Surrogate-model predictions

Task: estimate the ML-predicted HSE06 result for interstitial Cu directly beside an extra F atom between lattice sites in monoclinic HfO2.
Answer: binding energy at E_F = mid-gap 0.64 eV

Task: estimate the estimated HSE06 result for O on Zr's site next to Si on Zr's site in monoclinic ZrO2.
Answer: association energy for O_Zr(+2) + Si_Zr(+1) → O_Zr–Si_Zr(+3) 0.86 eV

Task: estimate the estimated HSE06 result for titanium in place of one silicon atom beside titanium at a carbon site in 4H-SiC [P63mc].
Answer: energy lowering upon pairing, Ti_C(+1) + Ti_Si(0) → Ti_C–Ti_Si(+1) 0.7 eV